Estimates, from a fitted model

Table. ML-estimated bandgap [eV].
SmTi4NbO12 3.2
Gd2FeGeSe5 0.80
RbIn3S5 2.5
SrZnSeO 3.1
LiFeTe2 0.34
Ag0.8Cu1.2Se4SnZn 1.0
CsTlZnSe3 1.7
CdSe0.88Te0.12 1.6
AlAs0.8Sb0.2 1.8
Cs2Sn0.91In0.08I5.92 1.2
TeO4Se2I2 2.2
K2Pd(IO3)6 2.0
Ag2S2.44GeSe0.56 1.8
Ba0.95Eu0.05TiS3 0.44
K2CaAs4O12 4.8
Hg9Ni2O26Rb6Sn6 2.4
Co8Al10B12O41 4.1
CrFeCl5 (Immm) 2.4
Mg0.95Zn0.05O 7.3
Rb2ReBr2Cl4 2.0
SnGaAgS4 2.4
Mn4NiRe2O12 2.0
Ba5.85Cd0.15Sn7S20 2.1
LiBiSe2 0.21